Surrogate-model predictions for possibly hypothetical materials:

ML-r2SCAN+rVV10 with HSE06 band edges predicts that a CuInTe2(110) (I-42d)/Si(100) (Fd-3m) junction, coincidence cell 2 has a ΔEv (CuInTe2 relative to Si) of 0.02 eV.
ML-r2SCAN+rVV10 with HSE06 band edges gives a HfS2(0001) (P-3m1)/TiS3(001) (P21/m) junction a ΔEv (HfS2 relative to TiS3) of -0.91 eV.
ML-r2SCAN+rVV10 with HSE06 band edges predicts that a Ca2Ge(100) (Pnma)/LaCuOS(102) (P4/nmm) junction has a ΔEv (Ca2Ge relative to LaCuOS) of 1.65 eV.
ML-r2SCAN+rVV10 with HSE06 band edges predicts that a CaF2(110) (Fm-3m)/Bi2Te2S(0001) (R-3m) junction has a ΔEv (CaF2 relative to Bi2Te2S) of -3.65 eV.
ML-r2SCAN+rVV10 with HSE06 band edges gives a SrS(100) (Fm-3m)/BaAgSb(10-10) (P63/mmc) junction, coincidence cell 2 a ΔEv (SrS relative to BaAgSb) of -2.53 eV.
ML-r2SCAN+rVV10 with HSE06 band edges gives a ZnO2H2(001) (P212121)/CaTiO3(001) (Pnma) junction a ΔEv (ZnO2H2 relative to CaTiO3) of -0.39 eV.
ML-r2SCAN+rVV10 with HSE06 band edges gives an InGaAs2(112) (P-4m2) [zincblende (110)]/AgYTe2(100) (P-421m) junction, coincidence cell 3 a ΔEv (InGaAs2 relative to AgYTe2) of 0.16 eV.
ML-r2SCAN+rVV10 with HSE06 band edges gives an YTaO4(001) (P2/c)/SiO2(110) (I-42d) junction a ΔEv (YTaO4 relative to SiO2) of 1.12 eV.
ML-r2SCAN+rVV10 with HSE06 band edges predicts that I4/mmm Ba2PbO4(001) on Imm2 SrSi6N8(110), fit 2 has a ΔEv (Ba2PbO4 relative to SrSi6N8) of -1.06 eV.
ML-r2SCAN+rVV10 with HSE06 band edges predicts that a BN(0001) (P63/mmc)/GaAs(110) (F-43m) junction has a ΔEv (BN relative to GaAs) of -1.63 eV.
ML-r2SCAN+rVV10 with HSE06 band edges predicts that F-43m ScAuSn(110) on P-4m2 Ga2AsP(100) [zincblende (110)], fit 3 has a ΔEv (ScAuSn relative to Ga2AsP) of 0.88 eV.
ML-r2SCAN+rVV10 with HSE06 band edges predicts that a Sr3Ti2O7(001) (I4/mmm)/AlAs(110) (F-43m) junction has a ΔEv (Sr3Ti2O7 relative to AlAs) of -2.65 eV.
ML-r2SCAN+rVV10 with HSE06 band edges predicts that a RbBr(100) (Fm-3m)/KLaO2(10-14) (R-3m) junction has a ΔEv (RbBr relative to KLaO2) of -1.51 eV.
ML-r2SCAN+rVV10 with HSE06 band edges predicts that a BaMg2P2(10-11) (P-3m1)/NaHoS2(0001) (R-3m) junction (remark: 4f levels left out) has a ΔEv (BaMg2P2 relative to NaHoS2) of 1.60 eV.
ML-r2SCAN+rVV10 with HSE06 band edges gives Pnma LaCrO3(100) on P21/m ZrS3(001) a ΔEv (LaCrO3 relative to ZrS3) of 0.25 eV.
ML-r2SCAN+rVV10 with HSE06 band edges gives a RbTbS2(10-14) (R-3m)/Ag4SiO4(111) (P42/n) junction (remark: 4f levels left out) a ΔEv (RbTbS2 relative to Ag4SiO4) of 0.14 eV.
ML-r2SCAN+rVV10 with HSE06 band edges predicts that a RbHoO2(10-14) (R-3m)/CaSe(100) (Fm-3m) junction (remark: 4f levels left out) has a ΔEv (RbHoO2 relative to CaSe) of -1.41 eV.
ML-r2SCAN+rVV10 with HSE06 band edges gives a ZnGa2O4(111) (Fd-3m)/ScAlN2(100) (Pmc21) [wurtzite (11-20)] junction a ΔEv (ZnGa2O4 relative to ScAlN2) of -2.48 eV.
ML-r2SCAN+rVV10 with HSE06 band edges predicts that a GaP(111)B (F-43m)/InP(110) (F-43m) junction has a ΔEv (GaP relative to InP) of 0.07 eV.
ML-r2SCAN+rVV10 with HSE06 band edges predicts that a CdS(110) (F-43m)/CsPbBr3(010) (Pnma) junction has a ΔEv (CdS relative to CsPbBr3) of -0.68 eV.
ML-r2SCAN+rVV10 with HSE06 band edges predicts that an AlInAs2(001) (P-4m2) [zincblende (100)]/As2Te3(001) (C2/m) junction has a ΔEv (AlInAs2 relative to As2Te3) of -0.01 eV.
ML-r2SCAN+rVV10 with HSE06 band edges predicts that a Cu2ZnSiTe4(110) (I-42m)/RbSmO2(10-14) (R-3m) junction (remark: 4f levels left out) has a ΔEv (Cu2ZnSiTe4 relative to RbSmO2) of 1.42 eV.
ML-r2SCAN+rVV10 with HSE06 band edges predicts that I41/amd YPO4(100) on R-3m Bi2Se3(0001) has a ΔEv (YPO4 relative to Bi2Se3) of -2.86 eV.
ML-r2SCAN+rVV10 with HSE06 band edges gives a LaAlO3(110) (Pm-3m)/RbBr(110) (Fm-3m) junction a ΔEv (LaAlO3 relative to RbBr) of 0.43 eV.
ML-r2SCAN+rVV10 with HSE06 band edges gives R-3m NaLuS2(10-11) on P63mc CdS(11-20) a ΔEv (NaLuS2 relative to CdS) of 0.13 eV.
ML-r2SCAN+rVV10 with HSE06 band edges gives an YScO3(100) (Pnma)/CdZnTe2(100) (P-4m2) [zincblende (110)] junction a ΔEv (YScO3 relative to CdZnTe2) of -2.46 eV.
ML-r2SCAN+rVV10 with HSE06 band edges gives a Sr3P4(100) (Fdd2)/CaSc2O4(100) (Pnma) junction a ΔEv (Sr3P4 relative to CaSc2O4) of 2.51 eV.
ML-r2SCAN+rVV10 with HSE06 band edges gives Fm-3m Li2Se(111) on I-42d CuInS2(101) a ΔEv (Li2Se relative to CuInS2) of -0.32 eV.
ML-r2SCAN+rVV10 with HSE06 band edges predicts that a K2O(111) (Fm-3m)/BP(110) (F-43m) junction has a ΔEv (K2O relative to BP) of 0.54 eV.
ML-r2SCAN+rVV10 with HSE06 band edges gives Pcca BiGaO3(001) on R3m GeTe(11-20) a ΔEv (BiGaO3 relative to GeTe) of -2.71 eV.
ML-r2SCAN+rVV10 with HSE06 band edges gives a MgAs4(101) (P41212)/Ba2ZnO3(001) (C2/c) junction a ΔEv (MgAs4 relative to Ba2ZnO3) of 2.09 eV.
ML-r2SCAN+rVV10 with HSE06 band edges predicts that a SnTe(110) (Fm-3m)/BaTiO3(110) (P4mm) junction has a ΔEv (SnTe relative to BaTiO3) of 3.32 eV.